crystal  symmetry  case  theory  remark  result
AlSeTe3  R-3  -  ML-r2SCAN meta-GGA  -  shear modulus 8.5 GPa
CuAl/Ga$_{2}$AsP (001) Schottky junction  -  -  ML-r²SCAN with HSE06 band edges  this method failed a lab check  n-type SBH 1.04 eV
Ca$_{2}$As$_{2}$O$_{7}$  No. 92  (302) slab  ML-r2SCAN meta-GGA  -  ionization potential (IP) 6.86 eV
amorphous Hf57Nb33Ge10 oxide  -  -  ML-r²SCAN+rVV10  a learned potential made the glass  E-modulus 111 GPa
Cd (0001)/Li$_{2}$O (111) stack  -  -  ML-r²SCAN+rVV10  this method failed a lab check  ideal work of separation (W$_{sep}$) 0.45 J/m^2
Y$_{2}$PdSn  No. 38  -  ML-r2SCAN meta-GGA  -  shear modulus 34.2 GPa
amorphous La56Ta32Si7Hf5 oxide  -  -  ML-r2SCAN meta-GGA  a learned potential made the glass  DC dielectric constant 21.0
W (110)/SnO$_{2}$ (101) stack  -  -  ML-r²SCAN+rVV10 with HSE06 band edges  -  n-type SBH -0.28 eV
melt-quenched amorphous Si$_{0.6}$Li$_{0.21}$B$_{0.19}$O$_{1.59}$  -  -  ML-r²SCAN+rVV10  a learned potential made the glass  E-modulus 57 GPa
CuGa$_{4}$  No. 139  -  ML-DFT (PBEsol)  -  shear modulus 23.1 GPa
In$_{0.125}$Al$_{0.5625}$Ga$_{0.3125}$P/In$_{0.5}$Al$_{0.5}$As heterojunction, (001) orientation, at the in-plane lattice constant of GaAs  -  -  ML-HSE06 with spin–orbit coupling  this method failed a lab check  band offset VBM(In$_{0.125}$Al$_{0.5625}$Ga$_{0.3125}$P) − VBM(In$_{0.5}$Al$_{0.5}$As) -0.55 eV
crystalline Ru$_{3}$W deposited on a-Al$_{2}$O$_{3}$, with 2 interfacial O atoms per nm²  -  -  ML-r2SCAN meta-GGA  a learned potential made the glass  unrelaxed W$_{sep}$ 1.79 J/m^2